Rough figures, taken from calculations and perturbed at random.

Evaluating the solute-vacancy binding energy (positive if they attract) for nickel-vacancy-assisted migration of nickel-site rhenium in fcc nickel with approximate DFT-r2SCAN gives 0.13 eV.
The table lists the approximate DFT-r2SCAN solute-vacancy binding energy (positive if they attract) for ruthenium-vacancy-assisted migration of ruthenium-site indium in hcp elemental ruthenium as 0.52 eV.
The solute-vacancy binding energy (positive if they attract) for molybdenum-vacancy-assisted migration of molybdenum-site chromium in bcc molybdenum, according to approximate DFT-r2SCAN, is 0.02 eV.
With the approximate DFT-r2SCAN functional, the solute-vacancy binding energy (positive if they attract) for molybdenum-vacancy-assisted migration of molybdenum-site silver in bcc molybdenum works out to 0.58 eV.
Here the solute-vacancy binding energy (positive if they attract) for molybdenum-vacancy-assisted migration of molybdenum-site silicon in bcc molybdenum is given by approximate DFT-r2SCAN as 0.29 eV.
System: nickel-vacancy-assisted migration of nickel-site cobalt in fcc nickel; functional: approximate DFT-r2SCAN; solute-vacancy binding energy (positive if they attract): about -0.02 eV.
For the solute-vacancy binding energy (positive if they attract) for copper-vacancy-assisted migration of copper-site indium in fcc copper, the approximate DFT-r2SCAN value is 0.4 eV.
In this work, the solute-vacancy binding energy (positive if they attract) for ruthenium-vacancy-assisted migration of ruthenium-site titanium in hcp elemental ruthenium at the approximate DFT-r2SCAN level is 0.15 eV.
The predicted solute-vacancy binding energy (positive if they attract) for gold-vacancy-assisted migration of gold-site tantalum in fcc gold, using approximate DFT-r2SCAN, is 0.10 eV.
The approximate DFT-r2SCAN number for the solute-vacancy binding energy (positive if they attract) of Ag migration by the vacancy mechanism in Ir (Fm-3m, fcc, on Ir's site, paired with a vacancy of Ir) is 0.2 eV.
As for titanium-vacancy-assisted migration of titanium-site rhenium in hcp titanium, the solute-vacancy binding energy (positive if they attract) with approximate DFT-r2SCAN comes out at 0.2 eV.
Method: approximate DFT-r2SCAN; property: solute-vacancy binding energy (positive if they attract); structure: gold-vacancy-assisted migration of gold-site molybdenum in fcc gold; value: about 0.00 eV.
Going by approximate DFT-r2SCAN, the solute-vacancy binding energy (positive if they attract) for copper-vacancy-assisted migration of copper-site zinc in fcc copper should be 0.08 eV.
[approximate DFT-r2SCAN] The solute-vacancy binding energy (positive if they attract) for copper-vacancy-assisted migration of copper-site molybdenum in fcc copper is about 0.02 eV.
With the approximate DFT-r2SCAN functional, the solute-vacancy binding energy (positive if they attract) for titanium-vacancy-assisted migration of titanium-site palladium in hcp titanium works out to 0.1 eV.
For vanadium migration by the vacancy mechanism in Pt (Fm-3m, fcc, on Pt's site, paired with a vacancy of Pt) (remark: In r2SCAN the guest polarises the host, so that the supercell has 14 Bohr magnetons at the lowest form, and 4 at the saddle), the solute-vacancy binding energy (positive if they attract) expected from approximate DFT-r2SCAN is about 0.1 eV.
Approximate DFT-r2SCAN | Nb migration by the vacancy mechanism in Ru (P63/mmc, hcp, on Ru's site, paired with a vacancy of Ru) | solute-vacancy binding energy (positive if they attract) | 0.16 eV
The solute-vacancy binding energy (positive if they attract) for nickel-vacancy-assisted migration of nickel-site platinum in fcc nickel, according to approximate DFT-r2SCAN, is about 0.12 eV.
